Learned estimates of DFT results for possibly hypothetical materials.

amorphous 34.7Ta2O5·30.6Sc2O3·34.7ZrO2
functional: ML-r²SCAN with HSE06's shift
remark: a learned potential made the glass; this method failed a lab check
estimated Tauc gap: 4.87 eV

SeVF6 (P-1), (101)-oriented surface
functional: ML-r²SCAN+U
surface energy: 0.14 J/m²

ZnAlON (P42/m)
functional: ML-r²SCAN
mean linear thermal expansion at 300 K: 2.8 ppm/K

In0.8125Ga0.1875As0.1875P0.6875Sb0.125/In0.9375Ga0.0625P heterostructure, coherently strained to (110)-oriented In0.3125Al0.6875P
functional: ML-HSE06 + spin-orbit coupling
remark: this method failed a lab check
hole barrier from the first layer into the second: 0.49 eV

RuNbCa (P4/nmm), (001)-oriented surface
functional: ML-r²SCAN
adsorption energy of H by r2SCAN: -0.62 eV

NaTa0.75Nb0.25O3/BaHf0.25Ge0.75O3 heterostructure, coherently strained to (001)-oriented SrTiO3
functional: an ML model of a dielectric-dependent hybrid + spin-orbit coupling
remark: this method failed a lab check
hole barrier from the first layer into the second: -0.26 eV

Ge2BaO5 (Pnnm), neutral vacant O site (Va_O), O-rich regime
functional: ML-r²SCAN
formation energy: 3.33 eV

Ta3Ni12Zr (P4/mmm)
functional: ML-r²SCAN
plasma frequency: 2.82 eV